formula & symmetry & theory & result \\
\hline
Nb$_{4}$S$_{10}$ & P$\bar{1}$ & ML-r2SCAN+rVV10 shifted to the HSE06 gap & onset of direct absorption at 1 per μm 1.20 eV \\
Al$_{5}$In$_{5}$Mn$_{2}$ & C2/m & ML-r²SCAN & daylight through a 10 nm film 13.1 % \\
Pt$_{9}$Sn$_{2}$Ta & P4/mmm & ML-r²SCAN & rms Fermi velocity 3.00 ×10⁵ m/s \\
Ba$_{3}$CaMn$_{3}$ & P6$_{3}$/mmc & ML-r²SCAN & rms Fermi velocity 1.91 ×10⁵ m/s \\